Surrogate-model predictions

[ML-HSE06 hybrid DFT] monoclinic HfO2, N-vacancy pair (N_O–V_Hf): binding energy for N_O^{+} + V_Hf^{0} -> (N_O–V_Hf)^{+} (energy cost of separating the pair) = 5.13 eV
[ML-predicted HSE06 hybrid DFT] 3C-SiC, Sn-vacancy pair (Sn_Si–V_Si): binding energy for Fermi level at the valence band maximum (energy cost of separating the pair) = 0.26 eV